Machine-learning estimates, not calculations

{"formula": "diamond cubic Si", "case": "H at an interstitial site next to Li at an interstitial site (H_i–Li_i)", "xc": "ML-estimated HSE06", "remark": "shallow levels aren't counted", "transition level ε(2+/0) measured down from the CBM [eV]": 1.05}
{"formula": "alpha-Al2O3", "case": "Fe on the Al site next to Sr on the Al site (Fe_Al–Sr_Al)", "xc": "ML-estimated HSE06", "remark": "shallow levels aren't counted", "transition level ε(2+/+) measured down from the CBM [eV]": 7.74}
{"formula": "monoclinic HfO2", "sg": "P21/c", "case": "I on O's site next to interstitial F", "xc": "ML-estimated HSE06", "remark": "shallow levels aren't counted", "transition level ε(2+/0) measured down from the CBM [eV]": 4.01}
{"formula": "α-quartz SiO2", "sg": "P3221", "case": "I on O's site next to Zr on Si's site", "xc": "surrogate HSE06", "remark": "shallow levels aren't counted", "transition level ε(2+/+) measured down from the CBM [eV]": 6.79}
{"formula": "beta-Ga2O3", "case": "Ca on the Ga site next to Mg on the Ga site (Ca_Ga–Mg_Ga)", "xc": "surrogate HSE06", "remark": "shallow levels aren't counted", "transition level ε(0/−) measured down from the CBM [eV]": 3.08}
{"formula": "zinc-blende SiGe", "case": "C on the Ge site next to O on the Ge site (C_Ge–O_Ge), alloy in an ordered configuration", "xc": "estimated HSE06", "remark": "shallow levels aren't counted", "transition level ε(−/2−) measured down from the CBM [eV]": 0}
{"formula": "hexagonal La2O3", "sg": "P-3m1", "case": "C on the O site next to Te on the O site (C_O–Te_O)", "xc": "ML-estimated HSE06", "remark": "shallow levels aren't counted", "transition level ε(8+/6+) measured down from the CBM [eV]": 4.43}